Estimated by a model fitted to DFT

Compound; Symmetry; System; Theory; Result
In2O3; Ia-3; C interstitial in the +4 charge state, bixbyite; ML-predicted HSE06; activation energy for migration 1.82 eV
HfZrO4; Pc; one La atom in place of a host Hf atom paired with the O_i defect at nearest-neighbour distance, an ordered alloy; ML-predicted HSE06; binding energy (positive if they attract) (Fermi level at the host's own trapped hole's level) 0.56 eV
In0.5Ga0.5As, with In and Ga in alternate (001) planes (the real alloy is mostly random); -; first-neighbour pair formed by Ni at an interstitial site and Si substituting for Ga; ML-predicted HSE06; neutral complex dissociation energy 0.11 eV
zinc-blende GaAs; -; Be_Ga-Br_As pair; ML-HSE06; binding energy evaluated at mid-gap 0.84 eV
TiSi2; Fddd; Ru_Si–V_Si pair, C54; ML-estimated r2SCAN; long-range migration barrier 1.4 eV
polar orthorhombic HfO2; -; Lu on Hf's site next to interstitial F; ML-HSE06; binding energy associated with Lu_Hf(0) + F_i(+1) → Lu_Hf–F_i(+1) 0.87 eV
Si-I; -; C_i-Cu_i pair; estimated HSE06; binding energy (positive if they attract) (Fermi level at the valence band's top) 0.48 eV
Si3N4; -; interstitial Pt atom with charge +2, β-phase; estimated r2SCAN; migration enthalpy 0.61 eV